Properties predicted by machine learning for possibly hypothetical materials (not simulated directly)

RhSb on InGaP2(001); ML-r2SCAN with HSE06 band edges (remark: this method failed a lab check); n-type SBH: 0.95 eV
MoN on diamond(110); ML-r2SCAN with HSE06 band edges (remark: this method failed a lab check); n-type SBH: 4.14 eV